Co<sub>3</sub>Ga<sub>2</sub>Ge<sub>2</sub> (Immm, #71) / ML-GGA-PBEsol / formation energy per atom: -0.25 eV atom⁻¹
La<sub>3</sub>Cu<sub>3</sub>Bi<sub>2</sub>Sb<sub>2</sub> (I2<sub>1</sub>3, #199), (110)-oriented surface / ML-r2SCAN+rVV10 / surface energy: 1.15 J m⁻²
Cs5Ni3F12 (P-62m) / ML-r²SCAN / formation energy per atom: -2.60 eV atom⁻¹
Er<sub>2</sub>Fe<sub>5</sub>Cu<sub>2</sub>SiAg (Amm2, #38) / ML-r²SCAN / bulk modulus K: 119 GPa
γ′-Cu<sub>3</sub>Al(100) contact to tetragonal strontium tungstate (112) / ML-r2SCAN+rVV10 with HSE06 band edges (remark: this method failed a lab check) / E<sub>c</sub> − E<sub>F</sub> at the interface: 1.43 eV
Sc<sub>3</sub>AlTe<sub>6</sub> (Cmc2<sub>1</sub>, #36), Sc on the Al site (Sc<sub>Al</sub>), in the growth that favours it most / ML-r2SCAN+rVV10 with HSE06 band edges (remark: further charges may be stable) / formation energy for E<sub>F</sub> in the middle of the band gap: 0.66 eV
Ni(AsF4)2 (C2/c) / ML-HSE / high-frequency dielectric constant ε<sub>∞</sub>: 2.29
amorphous zirconium lanthanum aluminum oxide (Zr<sub>0.48</sub>La<sub>0.31</sub>Al<sub>0.21</sub>O<sub>1.74</sub>) / ML-r2SCAN+rVV10 (remark: a learned potential made the glass) / ΔE<sub>f</sub>: -3.64 eV atom⁻¹
Tl<sub>6</sub>Ge<sub>2</sub>O<sub>7</sub> (P-3, #147) / ML-r²SCAN / formation energy per atom: -1.22 eV atom⁻¹
MgCuO2 (R-3m) / ML-r²SCAN / high-frequency dielectric constant ε<sub>∞</sub>: 5.33
Hf<sub>3</sub>Te<sub>2</sub> (2L) / ML-r2SCAN+rVV10 (remark: this method failed a lab check) / W<sub>sep</sub>: 0.459 J m⁻²
NaMgZnAlS<sub>4</sub> (P-42c, #112), Zn vacancy (V<sub>Zn</sub>) / ML-r2SCAN with HSE06 band edges (remark: further charges may be stable) / charge-state transition level (0/-) referenced to the VBM: 1.37 eV
GaS (P-6m2), C on S's site / ML-r2SCAN+rVV10 with HSE06 band edges (remark: further charges may be stable) / charge-state transition level (0/-) referenced to the VBM: 0.84 eV
orthorhombic Cu3DyMg2O7 (Pmmm), oxygen vacancy migration, path: the easiest / ML-r2SCAN on a learned potential's paths / E<sub>m</sub>: 0.70 eV
CdS<sub>1−x</sub>Se<sub>x</sub> (x = 0.4375)/gallium antimonide heterojunction (substrate: InP(110)) / ML-HSE06 + spin-orbit coupling (remark: this method failed a lab check) / band offset VBM(CdS<sub>0.5625</sub>Se<sub>0.4375</sub>) − VBM(GaSb): -1.90 eV
crystalline TaZnN<sub>2</sub> on a-ZrO<sub>2</sub>, with 7 O/nm² at the interface / ML-r²SCAN (remark: a learned potential made the glass; this method failed a lab check) / effective workfunction Φ<sub>eff</sub>: 4.73 eV